Estimates from a network trained on simulations for known or invented materials (not simulated directly):

- CrV$_5$Ge$_2$ in P$\bar{4}$m2, tetragonal: ML-DFT (r2SCAN) room-temperature resistivity 97 μΩ·cm
- NiZn$_2$O$_3$ in Imm2, orthorhombic: ML-r2SCAN+rVV10 estimated band gap 0.5 eV
- amorphous Dy0.9Ca0.1Se1.45 on 4H-SiC: ML-r2SCAN with hybrid band edges (remark: a learned potential made the glass; this method failed a lab check; 4f levels left out) conduction band discontinuity ΔE$_c$ (positive if higher in the insulator) -0.1 eV
- amorphous silicon tungsten boron oxide (Si$_{0.63}$W$_{0.33}$B$_{0.04}$O$_{2.31}$): ML-r2SCAN with HSE06's shift (remark: a learned potential made the glass; this method failed a lab check) estimated Tauc gap 4.5 eV
- Ag(111) deposited on Mg$_2$SiO$_4$(100): ML-r2SCAN+rVV10 with HSE06 band edges barrier height Φ$_{Bn}$ 3.7 eV
- Pd(111) on Ca-ended CaTiO3(010) (orthorhombic perovskite structure): ML-r2SCAN+rVV10 with HSE06 band edges barrier height Φ$_{Bn}$ 1.7 eV
- Au2Be11C12 in P3m1, (11-21) surface: ML-DFT (r2SCAN) γ$_{surf}$ 1.5 J m⁻²
- GaTe in C2/m, monoclinic, Li$_{\mathrm{i}}$ center: an ML model of the study of a defect (r2SCAN+rVV10, against HSE06's band edges) (remark: further charges may be stable) defect formation energy for a midgap Fermi level, minimized over the allowed atomic chemical potentials 0.7 eV
- Ga$_8$Pt$_3$Sc$_3$ in C2/m, monoclinic: ML-DFT (r2SCAN) bulk modulus B$_0$ 119 GPa
- Sr2Ge7O16 in P63/m: ML-r2SCAN, quasi-harmonic to first order α$_V$/3 at 300 K (r2SCAN) 5 ppm/K
- Ga$_4$NiSr in Pmma, orthorhombic: ML-DFT (r2SCAN) unscreened plasma frequency 4.0 eV
- MoRh3 on β-Ga2O3(001): ML-r2SCAN with HSE06 band edges (remark: this method failed a lab check) barrier height Φ$_{Bn}$ 0.9 eV
- CrY$_2$PO$_6$ in Pnma, orthorhombic: ML-hybrid DFT (HSE06) estimated band gap 3.3 eV
- CaZnSbF in P4/nmm, O on F's site: ML-r2SCAN with HSE06 band edges (remark: further charges may be stable) charge-state transition level (0/+) referenced to the VBM 0.0 eV
- P$_2$OSe$_2$ in R$\bar{3}$m, rhombohedral: ML-r2SCAN+rVV10 (remark: without LO-TO splitting) highest phonon wavenumber at q = 0 (without LO–TO splitting) 742 cm⁻¹
- β-Al1.5In0.5O3/β-Al0.75In0.25GaO3 on β-AlGaO3(001): an ML model of a dielectric-dependent hybrid with spin–orbit coupling (remark: this method failed a lab check) valence band discontinuity ΔE$_v$ (positive if higher in the first layer) -0.2 eV
- Fe$_3$Nb$_2$OSn$_3$ in P6$_3$/mcm, hexagonal: ML-DFT (r2SCAN) bulk modulus B$_0$ 127 GPa
- a-(Bi$_{0.72}$Al$_{0.28}$)$_2$O$_3$: ML-r2SCAN+rVV10 (remark: a learned potential made the glass) Young's modulus (Y) 54 GPa
- Ba2MgF6 in P21/c, (10-2) surface: ML-r2SCAN+rVV10 ionization potential 7.8 eV
- Nb(110) deposited on BiOCl(001): ML-r2SCAN+rVV10 with HSE06 band edges barrier height Φ$_{Bn}$ -0.1 eV
- TiFeN$_2$ in R$\bar{3}$m, rhombohedral: ML-DFT (r2SCAN) formation energy from the elements -1.0 eV/atom
- Co$_{17}$Sm$_4$B$_3$ in Cmm2, orthorhombic, (001)-oriented surface: ML-RPBE DFT-RPBE adsorption energy E$_{ads}$ of C 1.4 eV
- amorphous yttrium silicon strontium titanium oxide (Y$_{0.46}$Si$_{0.27}$Sr$_{0.14}$Ti$_{0.13}$O$_{1.63}$): an ML model of a learned potential density ρ 4.2 g/cc
- In$_{15}$SbAs$_2$Se$_{18}$ in C2/m, monoclinic: ML-r2SCAN+rVV10 bulk modulus B$_0$ 50 GPa
- PdGeSeS$_2$ in C2/m, monoclinic: ML-hybrid DFT (HSE06) estimated band gap 2.0 eV
- NbGa3 on InAs(110): ML-DFT (r2SCAN) interfacial energy σ 1.2 J m⁻²
- Sc$_5$Si$_3$/c-BN(001) stack: ML-DFT (r2SCAN) interfacial energy σ 2.6 J m⁻²
- amorphous zirconium gallium oxide (Zr$_{0.53}$Ga$_{0.47}$O$_{1.765}$): ML-r2SCAN+rVV10 (remark: a learned potential made the glass) density ρ 5.3 g/cc
- Pt$_6$HfSc in P4/mmm, tetragonal: ML-DFT (r2SCAN) estimated band gap 0.0 eV
- CaLa2Mg5 in I4/mmm, (114) surface: ML-DFT (r2SCAN) vacuum work function 3.3 eV
- Ag3TiSe4 in P-1: ML-r2SCAN+rVV10 rigidity modulus 10 GPa
- VEuNaS$_4$ in Cmcm, orthorhombic: ML-hybrid DFT (HSE06) estimated band gap 0.8 eV